ML estimates for real and hypothetical materials (not simulated directly).

When rhombohedral SrCa2Ag2Co7 (R-3m) is calculated with ML-r2SCAN, the ωp is 3.33 eV. We ran ML-r2SCAN on HfIrZn (Pnma) and found that its ωp is 3.96 eV. We ran ML-r2SCAN on MgAu2Ge (P21/m) and found that its ωp is 5.67 eV. We ran ML-r2SCAN on orthorhombic RuRh4Ga3 (Pmmm) and found that its ωp is 3.74 eV. We ran ML-r2SCAN on Sr2Y2Ga5Fe2Pt13 (I-4) and found that its ωp is 2.45 eV. When hexagonal Zr6PtIn2 (P-62m) is calculated with ML-r2SCAN, the ωp is 3.57 eV. We ran ML-r2SCAN on rhombohedral TiN (R3m) and found that its ωp is 1.68 eV. When rhombohedral Sr3LaTi2Ir2 (R-3m) is calculated with ML-r2SCAN, the ωp is 2.33 eV. We ran ML-r2SCAN on MgPd3 (Pm-3m) and found that its ωp is 5.94 eV. When monoclinic Mg5ScZn5In (C2/m) is calculated with ML-r2SCAN, the ωp is 5.00 eV. When tetragonal SrMn3P (I4mm) is calculated with ML-r2SCAN, the ωp is 1.63 eV. When orthorhombic Ti2NbN3 (Immm) is calculated with ML-r2SCAN, the ωp is 7.52 eV.